Estimates for ideal, clean interfaces

| Compound | Functional | Remark | Work of separation [J/m²] |
|---|---|---|---|
| CuAlTe2(110) (I-42d) with a TiAlN2(110) (P4/mmm) [rock salt (100)] overlayer | ML-r2SCAN+rVV10 | this method failed a lab check: work of separation | 0.72 |
| Ta(100) (Im-3m) with a NbAs(103) (I4_1md) overlayer | ML-r2SCAN+rVV10 | - | 3.62 |
| Ca2Sn(100) (Pnma) with a GaF3(01-12) (R-3c) overlayer | ML-r2SCAN+rVV10 | - | 1.26 |
| Ta2C(0001) (P-3m1) with a DyH2(111) (Fm-3m) overlayer | ML-r2SCAN+rVV10 | - | 2.59 |
| Ge(110) (Fd-3m) with a Pd2B(010) (Pnnm) overlayer | ML-r2SCAN+rVV10 | this method failed a lab check: work of separation | 2.4 |
| Nb2O5(100) (C2/c) with a BiGaO3(010) (Pcca) overlayer | ML-r2SCAN+rVV10 | - | 0.42 |
| Ca(111) on a rock salt-type CaO(001) substrate | ML-r2SCAN+rVV10 | this method failed a lab check: a work of adhesion's change between two substrates | 0.58 |
| Cmcm Ta3N5(001) on F-43m InAs(110) | ML-r2SCAN+rVV10 | - | 0.68 |